| formula | functional | remark | formation energy [eV atom⁻¹] |
|---|---|---|---|
| Si17.9Ga14.3Ti3.6O64.3 glass | ML-r²SCAN | a learned potential made the glass | -2.73 |
| Si21.7Ta12.2O50.9N15.2 glass | ML-r²SCAN | a learned potential made the glass | -2.40 |
| Si23.7Al10.2La2.6O57.1N6.3 glass | ML-r²SCAN | a learned potential made the glass | -2.80 |
| amorphous Al51Gd22Ta14Sb13 oxide | ML-r²SCAN | a learned potential made the glass | -2.99 |
| germanium-silicon-selenium-sulfur glass (39 at.% Ge, 12 at.% Si, 27 at.% Se and 22 at.% S) | ML-r2SCAN+D3 | a learned potential made the glass | -0.19 |
| Mg26.5Al12.4Si5.3O55.8 glass | ML-r²SCAN | a learned potential made the glass | -2.94 |
| gallium-magnesium-arsenic-selenium glass (24 at.% Ga, 11 at.% Mg, 22 at.% As and 43 at.% Se) | ML-r2SCAN+D3 | a learned potential made the glass | -0.55 |
| germanium-arsenic-sulfur glass (32 at.% Ge, 21 at.% As and 47 at.% S) | ML-r2SCAN+D3 | a learned potential made the glass | -0.14 |